Estimates, from a fitted model

For each compound: ML-estimated atomic volume Ω [Å³/atom]; ML-estimated fusion temperature [K]; ML-estimated Debye θ [kelvin]
Na2Hg2Cl2O (Pnma): 22.1, 670, 166
Na6Be3Al4Se12: 23.3, 1100, 233
strontium yttrium rhodium oxide Sr1.44Y0.56RhO4: 13.32, 1927, 391
Mn2I2F3: 21.9, 964, 201
praseodymium cobalt fluoride Pr2Co5F21 (P41212): 13.40, 911, 317
Ba-Pt-Sn-In compound BaPtSn2.7In0.3: 26.1, 1334, 213
C8H12Ag2ZnN16: 10.97, 497, 261
aluminum cobalt gadolinium sulfide AlCoGd3S7: 20.6, 1646, 288
terbium copper silicide TbCu3Si7: 15.68, 1285, 480
NiC6ON2H6Cl2: 11.78, 648, 301
rubidium molybdenum bromide Rb2MoBr6: 32.0, 815, 126
Cs3Tl3Si2Te7: 39.2, 851, 103
NaH3(SO3)2: 11.41, 493, 340
thulium gallium iron sulfide TmGa2FeS6: 20.9, 1380, 273
Bi3BWO9: 13.60, 1228, 278
Cs-Ga-V compound CsGa3V: 24.0, 1017, 227
erbium silver iodide Er2Ag3I9: 36.3, 831, 109
Li5LuMo4O16: 13.37, 1156, 376
Nd-In-Bi compound NdIn4Bi2: 28.1, 767, 145
Nd2O15Ge2: 13.95, 1122, 376
Ce2Te4Br2O11: 17.62, 1193, 260
SiH6Se3Cl3NO: 16.95, 426, 202
Ba-Pr-Ga-Rh compound Ba2Pr3Ga2Rh2: 28.3, 1023, 149
InCuP2O7: 11.98, 1322, 447
MgGe4Ru3: 15.42, 1560, 369
scandium iridium fluoride ScIrF6: 13.50, 1090, 288
FeSBr7: 31.7, 409, 123
BaYGe4N7: 13.55, 1896, 501
Sm-Ru-Sn compound SmRuSn (Pnma): 21.7, 1654, 250
BaCa3Sb2O9: 14.09, 2170, 446
GdSrPO: 21.3, 2090, 319
Mn3AsP9O29: 12.96, 1019, 452